| formula | symmetry | case | method | median mean free path of heat carriers [nm] |
|---|---|---|---|---|
| HgGa2GeAs4 | I-42m | at 300 K | ML-r2SCAN+rVV10 | 68 |
| Cs4GeO4 | Cmcm | at 300 K | ML-r2SCAN | 7 |
| ordered MgSe0.5S0.5 | No. 166 | at a temperature of 300 K | ML-r2SCAN+rVV10 | 15 |
| CdGa2GeAs4 | No. 121 | at a temperature of 300 K | ML-r2SCAN+rVV10 | 197 |
| RbPuCoBr4Cl2 | Pmma | at 300 K | ML-r2SCAN+U+rVV10 | 5 |
| ordered Mg0.5Zn0.5S | No. 8 | at a temperature of 300 K | ML-r2SCAN | 150 |
| C15H13Cl2NOS | No. 2 | at a temperature of 300 K | ML-r2SCAN | 11 |
| SrIn2As2 (strontium indium arsenide) | No. 10 | at a temperature of 300 K | ML-r2SCAN+rVV10 | 40 |
| Zr3MoN6 (zirconium molybdenum nitride) | No. 2 | at a temperature of 300 K | ML-r2SCAN | 47 |
| In2AgPRuO7 | No. 2 | at a temperature of 300 K | ML-r2SCAN | 17 |
| K2PdI2Br4 | No. 139 | at a temperature of 300 K | ML-r2SCAN+rVV10 | 3.0 |
| BaCa2SnSe4 (barium calcium tin selenide) | No. 10 | at a temperature of 300 K | ML-r2SCAN+rVV10 | 7 |
| SO3 (sulfuric anhydride) | No. 14 | at a temperature of 300 K | ML-r2SCAN+rVV10 | 4 |
| CsHoS2 (cesium holmium sulfide) | No. 166 | at a temperature of 300 K | ML-r2SCAN+rVV10 | 25 |
| Sr2Pa2O7 (strontium protactinium oxide) | No. 12 | at a temperature of 300 K | ML-r2SCAN | 26 |
| La2ThO5 (lanthanum thorium oxide) | No. 62 | at a temperature of 300 K | ML-r2SCAN | 32 |
| RbIn3 | I-4m2 | at 300 K | ML-r2SCAN | 16 |
| RbGd2CuSe4 (rubidium gadolinium copper selenide) | No. 63 | at a temperature of 300 K | ML-r2SCAN+rVV10 | 31 |
| Fr6FeSe4 | P63mc | at 300 K | ML-r2SCAN | 13 |
| Mg2ZnSbAs | P21/m | at 300 K | ML-r2SCAN+rVV10 | 15 |
| Cs3Bi3Te2S4 | No. 166 | at a temperature of 300 K | ML-r2SCAN+rVV10 | 12 |
| Ba4Sr6Ca3Ni2S15 | P21/c | at 300 K | ML-r2SCAN+rVV10 | 38 |
| BaCuNpO6 (barium copper neptunium oxide) | No. 5 | at a temperature of 300 K | ML-r2SCAN+U | 17 |
| Sr2TiS(PS4)2 | Cc | at 300 K | ML-r2SCAN | 9 |
| CuGaO(AsO4) | No. 14 | at a temperature of 300 K | ML-r2SCAN | 52 |
| AgNiAuBr6 | P-31c | at 300 K | ML-r2SCAN+U | 12 |
| KTl2ScF6 (potassium thallium scandium fluoride) | No. 225 | at a temperature of 300 K | ML-r2SCAN | 1.7 |
| Pr2SiO5 | No. 14 | at a temperature of 300 K | ML-r2SCAN | 31 |
| La2ZnSnO6 (lanthanum zinc tin oxide) | No. 67 | at a temperature of 300 K | ML-r2SCAN+U | 23 |
| RaSr5O6 (radium strontium oxide) | No. 12 | at a temperature of 300 K | ML-r2SCAN | 38 |
| KCu3Te2 (potassium copper telluride) | No. 12 | at a temperature of 300 K | ML-r2SCAN | 8 |
| Mn2PO3 | No. 164 | at a temperature of 300 K | ML-r2SCAN+U | 19 |